Estimated by a model fitted to DFT

Compound  Functional  Remark  Work of separation [J/m²]
MnGa(001)/Al(100) interface  ML-estimated r²SCAN+rVV10  -  4.2
R3m RbIO3(11-20) on P42/mnm MgSb2O6(100)  ML-estimated r²SCAN+rVV10  -  0.9
ThIr5(10-10)/ε-GaSe(0001) interface  ML-estimated r²SCAN+rVV10  this method failed a lab check: work of separation  1.3
Co(0001) on Si3N4(10−10) (α-silicon nitride structure)  ML-estimated r²SCAN+rVV10  this method failed its lab check  2.5
LaMg3(111)/Sm2O2S(0001) interface  ML-estimated r²SCAN+rVV10  this method failed a lab check: work of separation  1.6
TiN(100)/ThRh3(100) interface  ML-estimated r²SCAN+rVV10  -  4
TbTe(100)/Pm(0001) interface  ML-estimated r²SCAN+rVV10  -  1.5
Al(111) on top of Sr-terminated SrHfO3(101) (orthorhombic perovskite type)  ML-estimated r²SCAN+rVV10  this method failed a lab check: a work of adhesion's change between two substrates  1.2